Rough figures, taken from calculations and perturbed at random

theta-Al2O3 (space group C2/m), Si in place of one Al atom paired with interstitial H by approximate HSE06 (remark: at or just beyond a band edge in HSE06) => transition level below conduction band (0/-2) -0.49 eV
β-Si3N4, O at an interstitial site directly beside C occupying one Si site by approximate HSE06 (remark: C_Si–O_i(-4) can rearrange into a lower defect; some electrons of C_Si–O_i(-4) may be the host's own; C_Si–O_i(-4) may not be converged; some electrons of C_Si–O_i(-6) may be the host's own; C_Si–O_i(-6) may not be converged; C_Si–O_i can rearrange into a lower defect) => CBM-referenced depth of ε(-4/-6) 0.21 eV
HfSiO4 (space group I41/amd), Al on Si's site next to Si on Hf's site by approximate HSE06 (remark: Al_Si–Si_Hf(+1) can rearrange into a lower defect; Al_Si–Si_Hf can rearrange into a lower defect; the host may rearrange around Al_Si–Si_Hf(+1); the host may rearrange around Al_Si–Si_Hf(+2)) => charge transition level (+2/+1) below the conduction band minimum 7.21 eV
hexagonal La2O3, substitutional F on the O site in the first coordination shell of a vacancy left by a missing La atom by approximate HSE06 (remark: F_O–v_La can rearrange into a lower defect) => charge transition level (-2/-3) below the conduction band minimum -0.14 eV
4H-SiC, substitutional Si on the C site directly beside a single Ga atom replacing Si by approximate HSE06 (remark: Ga_Si–Si_C can rearrange into a lower defect) => depth of the 0/-1 level below the CBM 1.82 eV
α-quartz SiO2, nearest-neighbor pair of substitutional Mg on the Si sublattice and As substituting for Si by approximate HSE06 (remark: the host may rearrange around As_Si–Mg_Si(+2); the host may rearrange around As_Si–Mg_Si(+1)) => E_C − ε(+2/+1) 7.45 eV
zircon, ZrSiO4, N_O-V_O pair by approximate HSE06 (remark: N_O–v_O(+1) has rearranged away from the named sites) => transition level below conduction band (+2/+1) 4.53 eV
bulk 2H-MoS2, Cl on S's site next to O on S's site by approximate HSE06 => +1/0 level below the conduction band minimum 0.77 eV